Estimates, from a fitted model

ML-estimated formation enthalpy [eV atom⁻¹]:
RbN9 0.33
VS3 -0.83
BeTa2O6 -3.06
ClKNa2O4 -1.26
P6_3/mmc TiRh4 -0.47
SnCl4 -1.07
SeS2 0.00
In2Ru -0.15
As0.07Ga0.93 -0.07
ZnCu2Se4Pb -0.41
RbCa6RuBrO11 -2.46
Ia-3 Be3As2 -0.28
MgGe2 -0.12
Nd6Ta2Ni3Te4O25 -2.55
Rb2ErAgCl6 -2.13
AsCl5Ni -0.83